Properties predicted by machine learning for materials that may not exist (not simulated directly)

[ML-r2SCAN] Ag host with O solute at T = 400 K: GB segregation free energy = -0.42 eV
[ML-r2SCAN] Cu host with Rh solute at T = 900 K: GB segregation free energy = -0.13 eV
[ML-r2SCAN] Al host with Mn solute at T = 550 K: GB segregation free energy = -0.10 eV
[ML-r2SCAN] Cu host with P solute at T = 550 K: GB segregation free energy = -0.87 eV
[ML-r2SCAN] Ag host with H solute at T = 700 K: GB segregation free energy = 0.01 eV
[ML-r2SCAN] Al host with Se solute at T = 650 K: GB segregation free energy = -0.89 eV
[ML-r2SCAN] Ni host with La solute at T = 600 K: GB segregation free energy = -2.20 eV
[ML-r2SCAN] Rh host with K solute at T = 500 K: GB segregation free energy = -1.75 eV
[ML-r2SCAN] Al host with O solute at T = 800 K: GB segregation free energy = -0.30 eV
[ML-r2SCAN] Ta host with Tl solute at T = 900 K: GB segregation free energy = -0.50 eV
[ML-r2SCAN] Co host with Fe solute at T = 450 K: GB segregation free energy = -0.16 eV
[ML-r2SCAN] Pt host with O solute at T = 800 K: GB segregation free energy = -0.47 eV